According to ML-r²SCAN+U and HSE06, MgCr2O4 (Pnma) has an ε(0) of 15.1.
At the ML-r²SCAN and r²SCAN+rVV10 level, KBr<sub>2</sub> (Pnna) shows an ε(0) of 7.7.
According to ML-r²SCAN and r²SCAN+rVV10, SrMg<sub>3</sub>HgTe<sub>4</sub>Se (Cc) has an ε(0) of 11.3.
According to ML-r²SCAN, Sc<sub>6</sub>Cd<sub>2</sub>GeS<sub>12</sub> (Pnma) has an ε(0) of 27.1.